# ML estimates for possibly hypothetical materials (not simulated directly)

crystal & space group & functional & result \\
\hline
MgZrZn3GaAg & R3m & ML-r2SCAN & plasma frequency 4.24 eV \\
Ba5Ti4NbO15 & Cmmm & ML-r²SCAN+U & plasma frequency 1.74 eV \\
rhombohedral Ge2 Mn1 S4 & R3̄m, no. 166 & ML-r²SCAN+rVV10 & plasma frequency 1.94 eV \\
tetragonal Al2 Ga1 Ti5 & I4/mmm, no. 139 & ML-r2SCAN & r2SCAN plasma frequency 3.02 eV \\
tetragonal As4 Co9 Fe3 S4 Sc2 & I4̄m2, no. 119 & ML-r2SCAN & plasma frequency 1.93 eV \\
monoclinic Ge5 S6 Y1 & C2/m, no. 12 & ML-r2SCAN & plasma frequency 2.63 eV \\
Y4MgPdAu9 & I4 & ML-r2SCAN & r2SCAN plasma frequency 4.10 eV \\
orthorhombic Ca3 Cs1 Zn34 & Imm2, no. 44 & ML-r2SCAN & plasma frequency 4.27 eV \\